Rough figures, taken from calculations and perturbed at random.

The short answer is that the approximate HSE06 (Ansatz, on a learned potential's structure, coarse mesh) E_seg per defect for the O-doped Cu Σ27(115) grain boundary (open substitutional site, 3× cell) is about 0.51 eV.
Property: ε(3+/2+) − Ev; system: N on O's site next to N on O's site in cubic Sc2O3 (Ia-3); approximate DFT-HSE06 value: about 2.2 eV.
The approximate DFT-r2SCAN prediction for the binding energy (positive means attraction) for Al_Zr (q = 0) + Mg_Hf (q = -1) → (Al_Zr-Mg_Hf) (q = -1) of the Mg_Hf-Al_Zr complex in ordered Hf0.5Zr0.5O2 (Pc, an ordered alloy) (remark: the host may rearrange around Al_Zr–Mg_Hf(-1); Al_Zr–Mg_Hf can rearrange into a lower defect) is 0.6 eV.
For the H_i-W_In complex in InGaZnO4 (P2/m, an ordered alloy), approximate DFT-HSE06 gives the binding energy (positive means attraction) for neutral pair from neutral constituents as 0.32 eV.
Within approximate DFT-r2SCAN, the upper limit of the migration energy for three-dimensional diffusion for Ga hopping between interstitial positions in rhombohedral YOF (1+ charge state) comes to 2.1 eV.
For the segregation energy at the most favorable site of the Ir host with P solute at T = 800 K, approximate DFT-r2SCAN yields -2.25 eV.
With exchange and correlation described by approximate r²SCAN with HSE06 band edges, the p-type Schottky barrier height for Zn on Cd2SeTe(110) (remark: this method failed a lab check: a barrier's change between two contacts on one III–V crystal; this method failed a lab check: a barrier's change between two nitrides or other such compounds on Si or Ge) is 0.98 eV.
Entry for the V_Sn-Nb_Sn complex in cassiterite (SnO2) (remark: Nb_Sn–v_Sn can rearrange into a lower defect): approximate DFT-HSE06 metastable Ec − ε(-/2-) = 1.51 eV.
If approximate DFT-r2SCAN is used for the interface between SbTl and amorphous HfO2 (remark: a learned potential made the glass), the resulting work per unit area to separate the interface without relaxation is about 0.49 J/m^2.
The approximate DFT-HSE06 functional places the binding energy (positive means attraction) for C_As (q = -1) + H_i (q = +1) → (C_As-H_i) (q = 0) for C on As's site next to interstitial H in zinc-blende GaAs (F-43m) at 0.98 eV.
Applied to the GaAs/Ge(110) heterojunction with Si replacing an interfacial Ge atom (1.46×10¹⁴ per cm²), approximate DFT-r2SCAN gives the energy change on moving the impurity from the main interface site to a substitutional site in the germanium interior as 0.02 eV.
Result for PbS (100) covered by GaSb (110), approximate r²SCAN+rVV10 level, work of separation per unit area: 0.7 J/m^2.
In the case of the Nb_Zr-Ga_Zr complex in monoclinic ZrO2 (P2_1/c), the Ec − ε(+/0) from approximate DFT-HSE06 is about 5.1 eV.
Q: What is the approximate DFT-r2SCAN energy of segregation to the interface from within Al0.25Ga0.75N for Sb in place of N at the interface of Al0.25Ga0.75N on GaN(0001) (2.85×10¹⁴ per cm²)? A: about -0.50 eV.
For sample 22 of the a-Ti0.50(Si,Ge)0.50/Si0.5Ge0.5 contact stack with Se in place of Ge in the film (site 1, coordination shell of 4 Ti, 2 Ge and 1 Si), the approximate HSE06+SOC segregation energy relative to the bulk is -2.9 eV.
